Calculated results with some random noise added

approximate HSE06 hybrid DFT predicts that the lanthanum–yttrium complex (La<sub>Hf</sub>–Y<sub>Hf</sub>) in baddeleyite-type HfO<sub>2</sub> (remark: the host may rearrange around La_Hf–Y_Hf(+1); a lower state of La_Hf–Y_Hf(+1) may be missing; the host may rearrange around La_Hf–Y_Hf(0)) has a donor level (+/0) above E<sub>v</sub> of 0.71 eV.
approximate r2SCAN meta-GGA predicts that diffusion of the Sn<sub>Ga</sub>-V<sub>Ga</sub> complex in zinc-blende GaAs (F-43m, #216) (doubly negative) has a 3D migration energy barrier E<sub>m</sub> of 1.9 eV.
approximate HSE06 hybrid DFT predicts that Ca on Al's site next to Si on Al's site in alpha-Al2O3 (R-3c) (remark: some electrons of Ca_Al–Si_Al(-4) may be the host's own; the host may rearrange around Ca_Al–Si_Al(-4); some electrons of Si_Al(-3) may be the host's own) has a complex binding energy (isolated defects minus complex) for (Ca<sub>Al</sub>–Si<sub>Al</sub>)[4-] formed from Ca<sub>Al</sub>[-] + Si<sub>Al</sub>[3-] of -0.64 eV.
approximate HSE06 hybrid DFT gives Al on Si's site next to Zr on Si's site in α-quartz SiO2 (P3221) (remark: the host may rearrange around Al_Si–Zr_Si(+1)) a donor level (+/0) below E<sub>c</sub> of 7.59 eV.
approximate HSE06 hybrid DFT gives the vacancy–vacancy complex (V<sub>C</sub>–V<sub>C</sub>) in 4H-SiC (P6<sub>3</sub>mc, #186) a complex binding energy (isolated defects minus complex) for (V<sub>C</sub>–V<sub>C</sub>)[2-] formed from V<sub>C</sub>[-] + V<sub>C</sub>[-] of 1.6 eV.
approximate r2SCAN meta-GGA predicts that diffusion of the Cl<sub>O</sub>-V<sub>O</sub> complex in monoclinic ZrO<sub>2</sub> (P2<sub>1</sub>/c, #14) (singly positive) (remark: At the highest saddle the closed shell isn't the lowest electronic state) has an E<sub>m</sub> in the (1 0 0) plane of 2.23 eV.
approximate HSE06 hybrid DFT predicts that the boron–gallium complex (B<sub>Mg</sub>–Ga<sub>Mg</sub>) in MgO (Fm-3m, #225) (remark: B_Mg–Ga_Mg(-3) has rearranged away from the named sites; the host may rearrange around B_Mg–Ga_Mg(-3); some electrons of B_Mg–Ga_Mg(-3) may be the host's own; some electrons of B_Mg(-2) may be the host's own) has a complex binding energy (isolated defects minus complex) for (B<sub>Mg</sub>–Ga<sub>Mg</sub>)[3-] formed from B<sub>Mg</sub>[2-] + Ga<sub>Mg</sub>[-] of 1.49 eV.
approximate HSE06 hybrid DFT gives the lanthanum–tungsten complex (La<sub>Hf</sub>–W<sub>Hf</sub>) in ordered Hf<sub>0.5</sub>Zr<sub>0.5</sub>O<sub>2</sub> (Pc, #7) (ordered alloy structure) a double donor level (2+/+) above E<sub>v</sub> of 0.48 eV.
approximate HSE06 hybrid DFT predicts that the calcium–vacancy complex (Ca<sub>Al</sub>–V<sub>N</sub>) in 2H-AlN has a complex binding energy (isolated defects minus complex) for (Ca<sub>Al</sub>–V<sub>N</sub>)[-] formed from Ca<sub>Al</sub>[-] + V<sub>N</sub>[0] of 1.71 eV.
approximate HSE06 hybrid DFT predicts that Au on Si's site next to B on Si's site in diamond cubic Si (Fd-3m) has a complex binding energy (isolated defects minus complex) for (Au<sub>Si</sub>–B<sub>Si</sub>)[+] formed from Au<sub>Si</sub>[+] + B<sub>Si</sub>[-] + h⁺ of 0.38 eV.